Compound & Theory & Remark & Result \\
\hline
RbLaSe2(0001)/cubic ZnS(110) junction & ML-r²SCAN+rVV10 with HSE06 band edges & - & valence band step from ZnS to RbLaSe2 3.4 eV \\
P213 OsSi(100) on P6/mmm Li3N(10-10) & ML-r²SCAN+rVV10 with HSE06 band edges & - & valence band step from Li3N to OsSi 1.3 eV \\
cubic GaN(110)/TiS3(10-1) junction & ML-r²SCAN+rVV10 with HSE06 band edges & - & valence band step from TiS3 to GaN -1.0 eV \\
Sr4P2O(110)/zinc-blende AlN(110) junction & ML-r²SCAN+rVV10 with HSE06 band edges & - & valence band step from AlN to Sr4P2O 2.6 eV \\
F-43m CdTe(110) on Fd-3m ZnGa2O4(110), fit 2 & ML-r²SCAN+rVV10 with HSE06 band edges & - & valence band step from ZnGa2O4 to CdTe 2.7 eV \\
SiGe(110)/GaSe(0001) (P63/mmc) junction & ML-r²SCAN+rVV10 with HSE06 band edges & - & valence band step from GaSe to SiGe 0.6 eV \\
KMgF3(110)/BaS(100) junction & ML-r²SCAN+rVV10 with HSE06 band edges & - & valence band step from BaS to KMgF3 -5.1 eV \\
PrOI(001)/BiOF(001) junction & ML-r²SCAN+rVV10 with HSE06 band edges & 4f levels left out & valence band step from BiOF to PrOI 0.8 eV \\